Crystal & Space group & System & Theory & Result \\
\hline
ZnMgSiS4 & C2 & - & ML-r2SCAN+U & elastic constant (C13) 34 GPa \\
Al$_9$Ca$_7$Cu$_{18}$Mn$_7$Pd$_7$ & Pm & - & ML-DFT (r2SCAN) & reflectance (450 nm) 52.4 % \\
BaPd5As2 & Immm & - & ML-DFT (r2SCAN) & bulk over shear modulus 3.71 \\
CeO$_6$Pb$_2$Th & P2$_1$/c & - & ML-r2SCAN + spin-orbit coupling & valence spin splitting coefficient α 0.0000 eV Å \\
Ga$_7$K$_3$Se$_{12}$ & Cm & - & ML-DFT (r2SCAN) & density 4.21 g/cm³ \\
SbTa$_2$V & Ama2 & - & ML-DFT (r2SCAN) & interband ε2 (1.5 eV) 34.2 \\
GaAl4As5 & Imm2 & at 300 K & ML-r2SCAN+rVV10 & lattice thermal diffusivity 29.8 mm²/s \\
MnTiMoO6 & P2 & - & ML-r2SCAN+U & transverse sound speed 3.68 km/s \\